Approximate values from a learned model for possibly hypothetical materials

Fm-3m Au(111) on F-43m AlAs(111)A | ML-r2SCAN+rVV10 with HSE06 band edges (remark: this method failed a lab check) | electron barrier 1.1 eV
P63/mmc Zr(10-10) on Cmcm Ta3N5(001) | ML-r2SCAN+rVV10 with HSE06 band edges (remark: this method failed a lab check) | electron barrier 0.1 eV
Pt2Si(112) contact on Bi2S3(100) | ML-r2SCAN+rVV10 with HSE06 band edges (remark: this method failed a lab check) | electron barrier 0.0 eV
hexagonal La(0001) contact on Ca4Bi2O(001) | ML-r2SCAN+rVV10 with HSE06 band edges (remark: this method failed a lab check) | electron barrier 0.1 eV
Au(111) contact on hexagonal GaN(10-10), fit 2 | ML-r2SCAN+rVV10 with HSE06 band edges (remark: this method failed a lab check) | electron barrier 1.5 eV
P63/mmc PtSb(10-11) on P42/mnm GeO2(110), fit 4 | ML-r2SCAN+rVV10 with HSE06 band edges (remark: this method failed a lab check) | electron barrier 0.6 eV
RuO2(101) contact on cubic LaAlO3(110) | ML-r2SCAN+rVV10 with HSE06 band edges (remark: this method failed a lab check) | electron barrier 2.2 eV
tetragonal YSi2(101) contact on SrCaGe(001) | ML-r2SCAN+rVV10 with HSE06 band edges (remark: this method failed a lab check) | electron barrier 0.6 eV
ZrGe(110) contact on MgGeP2(110) | ML-r2SCAN+rVV10 with HSE06 band edges (remark: this method failed a lab check) | electron barrier 0.9 eV
I4/mmm MoSi2(001) on P-43m Cu3TaTe4(100) | ML-r2SCAN+rVV10 with HSE06 band edges (remark: this method failed a lab check) | electron barrier 0.7 eV
Fm-3m Au(111) on Pbam Ca2SnO4(101) | ML-r2SCAN+rVV10 with HSE06 band edges (remark: this method failed a lab check) | electron barrier 2.0 eV
Ti8C5(0001) contact on BeTe(111)A, fit 4 | ML-r2SCAN+rVV10 with HSE06 band edges (remark: this method failed a lab check) | electron barrier 1.0 eV